melt-quenched amorphous 81.7SiO2–15.4Ta2O5–3Y2O3 (mol%) | an ML model of a learned potential | mass density ρ_m 3.60 g/cm3
amorphous Al70Si19Sr11 oxide | an ML model of a learned potential | mass density ρ_m 2.97 g/cm3